CdSe0.375Te0.625/Hg0.4375Mg0.5625Te on CdTe(001) by ML-HSE06 with spin–orbit coupling → estimated first layer's gap 1.0 eV
Zn4Ta6N12S (space group I-43m), (100) surface by ML-r2SCAN → tensile surface stress averaged over directions 1.3 N/m
Cs3Ag3Ta2S8 (space group C2, No. 5) by ML-r2SCAN+rVV10 shifted to the HSE06 gap → birefringence at 589 nm 0.10
Ca6HfMg6AlIn4 (space group P-6, No. 174) by ML-r2SCAN → lowest plasmon 11 eV
Sr8AlGa7 (space group Cmcm, No. 63) by ML-r2SCAN → interband ε2 (2 eV) 15
CaNi3Te6Ru9Au6 (space group P4/mmm, No. 123) by ML-r2SCAN → interband ε2 (1.5 eV) 28
Rb3Mn2V6F26 (space group Ibam, No. 72), T = 300 K by ML-r2SCAN+U → lattice thermal conductivity in 100 nm grains 1.0 W/(m K)
Y2MgIr4Sb3 (space group R32, No. 155) by ML-r2SCAN → daylight through a 10 nm film 29 %